Estimated by a model fitted to DFT

R-3 ZnSnF6(01-12) on R-3m Ba3V2O8(0001) by ML-predicted r2SCAN+rVV10 → separation work 0.44 J/m²
film of NiGe(011) on NiSb(0001) by ML-predicted r2SCAN+rVV10 → separation work 2.91 J/m²
film of cubic TaN(100) on OsAs2(101) by ML-predicted r2SCAN+rVV10 (remark: this method failed a lab check: work of separation) → separation work 2.95 J/m²
film of PtSe2(0001) on NaNO3(0001) by ML-predicted r2SCAN+rVV10 (remark: this method failed a lab check: work of separation) → separation work 0.19 J/m²
C2/m NbSb2(20-1) on P63/mmc InSe(0001) by ML-predicted r2SCAN+rVV10 (remark: this method failed a lab check: work of separation) → separation work 0.26 J/m²
I41md NbP(001) on Fd-3m YNi2(100) by ML-predicted r2SCAN+rVV10 → separation work 3.61 J/m²
film of CaAg(111) on SrMg(100) by ML-predicted r2SCAN+rVV10 → separation work 1.27 J/m²
film of Mo2GaC(0001) on Ge(100) by ML-predicted r2SCAN+rVV10 (remark: this method failed a lab check: work of separation) → separation work 3.18 J/m²